{"compound": "NaAu2Ga3O6", "space_group": "#164", "method": "ML-r2SCAN meta-GGA", "electronic dielectric permittivity ε_el (r2SCAN meta-GGA)": 5.9}
{"compound": "Ag3Sn2Rh3P6", "space_group": "#217", "system": "Ni_i, growth conditions giving the lowest defect formation energy", "method": "ML-r2SCAN with HSE06 band edges", "remark": "further charges may be stable", "formation energy with the Fermi level at midgap [eV]": 1.5}
{"compound": "Li5NbO5", "space_group": "#12", "system": "Rh_Li", "method": "ML-HSE06 hybrid DFT", "remark": "further charges may be stable", "acceptor ionization energy (0/1-) [eV]": 3.9}
{"compound": "ordered Mg0.8Cd0.2Se", "space_group": "#36", "method": "ML-HSE06 hybrid DFT", "predicted VBM–CBM gap [eV]": 3.2}
{"compound": "Mg19V21O40", "space_group": "#19", "method": "ML-HSE06 hybrid DFT", "predicted VBM–CBM gap [eV]": 2.6}
{"compound": "Cs3La2ScTe6", "space_group": "P-1", "method": "ML-r2SCAN+rVV10", "remark": "without LO-TO splitting", "maximum zone-center phonon frequency (no LO-TO splitting) [cm-1]": 182}
{"compound": "amorphous As26Ge4Si9Te61", "method": "ML-r2SCAN with HSE06's shift", "remark": "a learned potential made the glass; this method failed a lab check", "predicted E_Tauc [eV]": 0.8}
{"compound": "MgHg2CdS4", "space_group": "#121", "system": "T/K = 300", "method": "ML-r2SCAN meta-GGA", "lattice thermal conductivity without isotope scattering [W/(m·K)]": 1.0}
{"compound": "Rh2Ge contact on InGaAs2(110)", "method": "ML-r2SCAN with HSE06 band edges", "remark": "this method failed a lab check", "φ_Bn [eV]": -0.1}
{"compound": "amorphous Se65Zn24Sb11 oxide", "method": "ML-r2SCAN+rVV10", "remark": "a learned potential made the glass", "tensile modulus [GPa]": 44}
{"compound": "Ti8Co7Ir6Pd7Pt6", "space_group": "#156", "method": "ML-r2SCAN meta-GGA", "resistivity ρ at 300 K [μΩ cm]": 39}
{"compound": "cubic SrMg(111)/rhombohedral CuInO2(11-20), fit 2", "method": "ML-r2SCAN+rVV10 with HSE06 band edges", "remark": "this method failed a lab check", "φ_Bn [eV]": 0.0}
{"compound": "La4IrBa3", "space_group": "#123", "method": "ML-r2SCAN meta-GGA", "ΔE_f [eV atom⁻¹]": -0.2}
{"compound": "LaAs2", "space_group": "P21/c", "system": "P on As's site, in the growth that favours it most", "method": "ML-r2SCAN+rVV10 with HSE06 band edges", "remark": "further charges may be stable", "formation energy with the Fermi level at midgap [eV]": 0.1}
{"compound": "La2Mn9Pd20Au5", "space_group": "Pmmm", "method": "ML-r2SCAN meta-GGA", "plasma energy ħω_p [eV]": 3.2}
{"compound": "a-AlO1.29N0.14 gate dielectric on InGaAs2", "method": "ML-r2SCAN with hybrid band edges", "remark": "a learned potential made the glass; this method failed a lab check", "electron barrier height [eV]": 2.9}
{"compound": "crystalline Zr3WN4 on an a-HfO2 substrate", "method": "ML-r2SCAN meta-GGA", "remark": "a learned potential made the glass", "unrelaxed work of separation [J/m2]": 1.8}
{"compound": "Al", "system": "Pb in dilute solid solution", "method": "ML-r2SCAN meta-GGA", "enthalpy of solution from the pure element [eV]": 1.5}
{"compound": "MgPa2CO4", "space_group": "#166", "system": "(11-23) facet", "method": "ML-r2SCAN meta-GGA", "E_vac − E_VBM [eV]": 4.1}
{"compound": "eta-Ti3Zn3O", "method": "ML-r2SCAN+rVV10", "incompressibility [GPa]": 153}
{"compound": "LuMoO5", "space_group": "#14", "method": "ML-HSE06 hybrid DFT", "ε_∞": 3.4}
{"compound": "amorphous Y2O3 on InAs", "method": "ML-r2SCAN with hybrid band edges, after melting in r2SCAN", "remark": "this method failed a lab check", "electron barrier height [eV]": 3.1}
{"compound": "perovskite RbUO3", "method": "ML-HSE06 hybrid DFT", "ε_∞": 4.2}
{"compound": "SrFeAlO4", "space_group": "#82", "method": "ML-PBE0", "ε_∞": 3.0}
{"compound": "TlFe(BO3)(NO3)", "space_group": "#146", "system": "nitrogen vacancy migration, ion charge: 2, path: the easiest", "method": "ML-HSE06 on a learned potential's paths", "barrier height for migration [eV]": 1.7}
{"compound": "Os3Mg on amorphous ZrO2 with 2 O/nm² between them", "method": "ML-r2SCAN meta-GGA", "remark": "a learned potential made the glass; this method failed a lab check", "effective work function (EWF) [eV]": 3.9}
{"compound": "HfTe2 contact to monolayer antimonene", "method": "ML-r2SCAN+rVV10 with HSE06 band edges", "remark": "this method failed a lab check", "φ_Bn [eV]": 1.4}
{"compound": "HfO2", "space_group": "#29", "system": "Lu_Hf", "method": "ML-r2SCAN meta-GGA", "remark": "further charges may be stable", "acceptor ionization energy (0/1-) [eV]": 0.7}
{"compound": "interface of BaxCa1−xHfO3 (x = 0.5) with KxAg1−xTaO3 (x = 0.5) on a (001) KNbO3 substrate", "method": "an ML model of a dielectric-dependent hybrid with spin–orbit coupling", "remark": "this method failed a lab check", "conduction band offset of K0.5Ag0.5TaO3 with respect to Ba0.5Ca0.5HfO3 [eV]": -1.9}
{"compound": "NbCo2 contact on CdTe(001)", "method": "ML-r2SCAN with HSE06 band edges", "remark": "this method failed a lab check", "φ_Bn [eV]": 0.6}
{"compound": "ZrNb2Mo", "space_group": "#71", "method": "ML-r2SCAN+rVV10", "incompressibility [GPa]": 167}
{"compound": "Pt-doped Au at 600 K", "method": "ML-r2SCAN meta-GGA", "free energy change per solute atom on segregation from the bulk to grain boundaries [eV]": -0.1}